Estimated by a model fitted to DFT

PrSF(001) (P4/nmm) on NaYS2(10-14) (R-3m)
functional: surrogate r2SCAN+rVV10
ideal work of separation (W_sep): 1.09 J m⁻²

ScRh3(110) (Pm-3m) on LiI(100) (Fm-3m)
functional: surrogate r2SCAN+rVV10
remark: this method failed a lab check: work of separation
ideal work of separation (W_sep): 1.03 J m⁻²

Ag(100) (Fm-3m) on CuSe2(101) (Pnnm)
functional: surrogate r2SCAN+rVV10
ideal work of separation (W_sep): 1.29 J m⁻²

CaTi2O4(010) (Cmcm) on TiO2(110) (P4_2/mnm)
functional: surrogate r2SCAN+rVV10
remark: this method failed a lab check: work of separation
ideal work of separation (W_sep): 1.57 J m⁻²